Estimates, from a fitted model

For each compound: ML-estimated bulk modulus [GPa]; ML-estimated Debye temperature [K]
NiIr₀.₈Mn₀.₂O₄: 170 440
O₀.₉Se₀.₁: 8.3 200
Bi3Mn4Na17O23: 74 420
Rh₂Zr: 205 330
RbBaF₃: 38.0 240
H₄Si: 3.52 220
PbPd₁.₉₉Cu₀.₀₁O₄: 158 290
IrSmGe: 135 280
SiCd₂: 63 270
RuTmSi₃: 137 380
SbFeAsO₀.₈₉Cl₀.₁₁: 56 260
Ti₂Yb₂S₇: 75 300
SnFeYb: 69 230
Al0.4Ga0.6PO4: 35.2 440
Sn₃Co₂: 114 310
Au₂O: 79 99